To the reader: each result here is what a machine-learned model estimates the named functional would give, not a calculation or measurement. Some random noise has been added.

The ML-r2SCAN+rVV10 number for the work of separation after relaxation of a film of Co(0001) on CeO2(111) (fluorite structure) with B at an areal density of 10.5 nm^-2 at the interface (remark: this method failed a lab check: a work of adhesion's change between two substrates) is 1.88 J/m².
For a defect pair in MgO (Fm-3m) with interstitial Sc next to the F_i defect, the defect binding energy (pair and separate parts all uncharged, positive means bound) expected from ML-HSE06 is about 7.8 eV.
Within ML-HSE06, the binding energy (cost of moving the two defects far apart, all species neutral) for the 1NN complex of the Fe-on-W substitution with an interstitial Hf atom in bulk 2H-WS2 comes to 2.0 eV.
If ML-r2SCAN is used for Fe(110)/Hf-ended orthorhombic perovskite-type SrHfO3(010) with S at 6.8 atoms per nm² between film and substrate (remark: not checked against measurements), the resulting relaxed separation work is about 0.3 J/m².
For the Cu(111)/B-ended aluminium diboride-type NbB2(0001) stack with O at a dose of 9.3e14 cm^-2 between the layers (remark: this method has passed no lab check, and failed one on pairs that react), ML-r2SCAN+rVV10 gives the interfacial work of separation (both surfaces relaxed, impurity retained by the one that binds it more strongly) as 1.3 J/m2.
The ML-r2SCAN work of separation after relaxation for Al(001) in contact with Ga2O3(010) (β-gallia structure) across an interface containing 10.9 B atoms per square nanometre (remark: not checked against measurements) is about 1.4 J/m².
The value we adopt for the ML-HSE06 defect-defect binding energy of a pair of adjacent defects in BN (P63/mmc) comprising interstitial Ni and the Ni_i defect (remark: all defects neutral) is 2.17 eV.
ML-HSE06 predicts the binding energy (drop in energy from two distant neutral defects to one neutral pair) for substitutional B on the Mg site adjacent to substitutional Al on the Mg site in MgO to be 0.4 eV.
